Surrogate-model predictions

orthorhombic IrGe(001)/tetragonal CuInSe2(103) interface; estimated r²SCAN+rVV10 (remark: this method failed a lab check: work of separation); work of separation 1.51 J/m²
body-centered cubic Nb(100)/orthorhombic Rb2P3(001) interface; estimated r²SCAN+rVV10 (remark: this method failed a lab check: work of separation); work of separation 0.44 J/m²
face-centered cubic Al(110)/hexagonal Re(0001) interface; estimated r²SCAN+rVV10; work of separation 3.62 J/m²
tetragonal TaP(001)/CsCl-type HoMg(110) interface; estimated r²SCAN+rVV10; work of separation 3.49 J/m²
P63/mmc WSe2(0001) on Pmc21 InGaN2(010) [wurtzite (10-10)]; estimated r²SCAN+rVV10; work of separation 0.67 J/m²
cubic YbHg(100)/trigonal MgCl2(0001) interface; estimated r²SCAN+rVV10 (remark: this method failed a lab check: work of separation); work of separation 0.36 J/m²
tetragonal AlInAs2(112) [zincblende (110)]/orthorhombic PdSe2(001) interface; estimated r²SCAN+rVV10; work of separation 0.36 J/m²
hexagonal Hf(10-10)/CsCl-type YbPd(111) interface; estimated r²SCAN+rVV10; work of separation 3.29 J/m²